Approximate values from a learned model for real and hypothetical materials

orthorhombic BeGeAsP (#24), point defect V_P by ML-HSE (remark: further charges may be stable) → (0/−) acceptor level below the conduction band 0.51 eV